Hf4C3P in Pm-3m, cubic was studied in ML-r2SCAN meta-GGA, where its ε″ (interband, 2 eV) equals 12. Within ML-r2SCAN meta-GGA, ordered Ta0.5Nb0.5Ti3N in P4/mmm, tetragonal is found to have an absorptive part ε_2 of the interband dielectric function averaged from 800 to 2500 nm of 39. CaPu2Zr3Te4S2 in P4/mmm was studied in ML-r2SCAN+rVV10, where its ε″ (interband, 5 eV) equals 9. Within ML-r2SCAN meta-GGA, Mg3ScCuAg2Au14 in P2/c, monoclinic is found to have an elastic anisotropy index Aᵁ of 1.2. Ba2MnWO6 (barium manganese tungstate) in Fm-3m, cubic was studied in ML-r2SCAN+U, where its net magnetization equals 0.00 μB per atom. BaRaBr2Cl2 in Ibam, orthorhombic was studied in ML-r2SCAN+rVV10, where its estimated change in the smallest direct energy gap per unit volumetric strain equals 1.6 eV. MnTaSe in P4/nmm was studied in ML-DFT (PBEsol), where its volume equals 17 Å³/atom. Within ML-r2SCAN+rVV10, Sr2CaSnS4 in P2/m is found to have an elastic anisotropy index Aᵁ of 0.8. Within ML-r2SCAN+rVV10, Ru(0001) on OsB2(210) (ruthenium diboride structure) (remark: this method failed a lab check) is found to have an equilibrium contact angle of 72 °. Within ML-r2SCAN meta-GGA, Ca2Y2Pt4P in I4/mmm is found to have a resistivity × MFP, worst axis of 36 ×10⁻¹⁶ Ω m². Within ML-r2SCAN meta-GGA, YTc2As3 in C2/m, monoclinic is found to have a fraction of incident sunlight absorbed by an opaque specimen of 50 %. Within ML-r2SCAN meta-GGA, a neutral Ba vacancy in BaAg5In in Pnma (Ba-rich) is found to have a change in total magnetic moment of 0.0 μ_B. amorphous Sn58Al42 oxide was studied in ML-r2SCAN+rVV10 (remark: a learned potential made the glass), where its average cation coordination equals 5.4. Sc2LaAg9 in R-3m, rhombohedral was studied in ML-r2SCAN meta-GGA, where its volume equals 20 Å³/atom. Within ML-r2SCAN+U, Ba3CrFeBi2O11 in Pm, monoclinic is found to have a highest spin moment in any atom-centred sphere of 3.8 μ_B. Within ML-r2SCAN meta-GGA, K2PdP2O7 in C2/c, monoclinic is found to have a hole DOS mass m_dh of 11 mₑ.